These calculated values have been blurred a little, so none is exact

Within approximate DFT-HSE06, the Mg_In–V_In center in cubic In2O3 (remark: Mg_In–v_In(+2) can rearrange into a lower defect; the host may rearrange around Mg_In–v_In(+2); the host may rearrange around Mg_In–v_In(+1)) is found to have a transition level above valence band (+2/+1) of 0.31 eV. Within approximate DFT-HSE06, the Ge_Si–C_i center in 4H-SiC is found to have a binding energy (positive if they attract) (Ge_Si(0) + C_i(-2) → Ge_Si–C_i(-2)) of -0.32 eV. Within approximate DFT-HSE06, Na on Sr's site next to a vacancy of Sr in tetragonal SrTiO3 (I4/mcm) (remark: sensitive to the host's soft mode; the perfect host can distort, which the reference lacks) is found to have a binding energy (positive if they attract) (Fermi level at mid-gap) of -0.02 eV. The F_i–H_i center in α-GaN was studied in approximate DFT-HSE06 (remark: F_i–H_i can rearrange into a lower defect; F_i can rearrange into a lower defect), where its binding energy (positive if they attract) (F_i(0) + H_i(+1) → F_i–H_i(+1)) equals 0.95 eV. C on O's site next to Cl on O's site in alpha-Al2O3 (R-3c) was studied in approximate DFT-HSE06 (remark: C_O–Cl_O(+4) may not be converged; the host may rearrange around C_O–Cl_O(+4)), where its binding energy (positive if they attract) (C_O(+3) + Cl_O(+1) → C_O–Cl_O(+4)) equals -0.41 eV. Within approximate DFT-HSE06, the Sb_Si–V_Si center in zinc-blende SiGe (an ordered alloy) (remark: Sb_Si–v_Si(-1) can rearrange into a lower defect; Sb_Si–v_Si can rearrange into a lower defect) is found to have a binding energy (positive if they attract) (Sb_Si(+1) + v_Si(-2) → Sb_Si–v_Si(-1)) of 1.61 eV. Within approximate DFT-HSE06, the Sn_Hf–W_Hf center in monoclinic HfO2 is found to have a binding energy (positive if they attract) (Sn_Hf(0) + W_Hf(0) → Sn_Hf–W_Hf(0)) of -0.24 eV. Ru migration by the vacancy mechanism in Cu (Fm-3m) (fcc, on Cu's site, paired with a vacancy of Cu) was studied in approximate DFT-r2SCAN, where its migration barrier (in all three dimensions) equals 1.02 eV.